Task: estimate the ML-HSE06 result for CeI2Cl6 (C2/c, #15).
Answer: predicted energy band gap 1.3 eV